Surrogate-model predictions

crystal  functional  remark  W_sep [J m⁻²]
tetragonal dinickel boride (101) grown on cubic germanium(111)  estimated r2SCAN+rVV10  this method failed a lab check: work of separation  2.73
α-B₆O(101̄1) grown on monoclinic zinc metasilicate (100)  estimated r2SCAN+rVV10  -  2.56
tetragonal Zr₂Ni(110) grown on monoclinic scandium disilicate (110)  estimated r2SCAN+rVV10  this method failed a lab check: work of separation  1.77
cobalt(0001) on rutile-structured iridium oxide (101)  estimated r2SCAN+rVV10  this method has passed no lab check, and failed one on pairs that react  3.27
tetragonal pentamolybdenum trisilicide (100) grown on orthorhombic nickel monosilicide (001)  estimated r2SCAN+rVV10  -  4.19
cubic lanthanum tristannide (110) grown on tetragonal tantalum dioxide (100)  estimated r2SCAN+rVV10  -  1.07
tetragonal CoPt(100) grown on WC-type zirconium monotelluride (101̄1)  estimated r2SCAN+rVV10  -  3.86
cubic AuZn(100) grown on PbFCl-type lanthanum fluorosulfide (101)  estimated r2SCAN+rVV10  this method failed a lab check: work of separation  1.01
3R-CuCrO₂(11̄02) grown on orthorhombic arsenic pentoxide (100)  estimated r2SCAN+rVV10  -  1.51
orthorhombic scandium(III) sulfide (001) grown on rhombohedral neodymium aluminate (101̄4)  estimated r2SCAN+rVV10  -  1.07
orthorhombic AuSn₄(001) grown on CaF2-type nickel disilicide (111)  estimated r2SCAN+rVV10  -  1.37
Ni(111) on KMgF3(110) (cubic perovskite structure)  estimated r2SCAN+rVV10  this method failed a lab check: a work of adhesion's change between two substrates  0.57
trigonal MgO₂H₂(0001) grown on 4H-CdBr₂(0001) [4H polytype]  estimated r2SCAN+rVV10  -  0.21
tetragonal titanium diantimonide (110) grown on cubic yttrium dihydride (111)  estimated r2SCAN+rVV10  -  1.53
hexagonal titanium diboride (101̄1) grown on cubic niobium carbide (100)  estimated r2SCAN+rVV10  -  2.73
cubic LaCd(100) grown on tetragonal tin(IV) fluoride (001)  estimated r2SCAN+rVV10  this method failed a lab check: work of separation  4.83
tetragonal Nb₃Si(100) grown on tetragonal titanium trialuminide (112)  estimated r2SCAN+rVV10  -  3.53
rhombohedral ZnPdF₆(0001) grown on cubic rubidium oxide (111)  estimated r2SCAN+rVV10  -  1.7
R-3m Pt2Te3(0001) on P-3m1 SrMg2Sb2(0001)  estimated r2SCAN+rVV10  this method failed a lab check: work of separation  0.45
P21/m HfTe3(001) on Fd-3m CoCr2O4(100)  estimated r2SCAN+rVV10  this method failed a lab check: work of separation  0.43
body-centered cubic potassium(110) grown on cubic barium oxide (100)  estimated r2SCAN+rVV10  this method failed a lab check: work of separation  0.22
orthorhombic iron monoboride (110) grown on orthorhombic zirconium monosilicide (111)  estimated r2SCAN+rVV10  -  3.12
B32 LiGa(110) grown on chalcopyrite copper aluminum ditelluride (110)  estimated r2SCAN+rVV10  this method failed a lab check: work of separation  1.16
face-centered cubic palladium(100) grown on B2 NdZn(111)  estimated r2SCAN+rVV10  -  4.08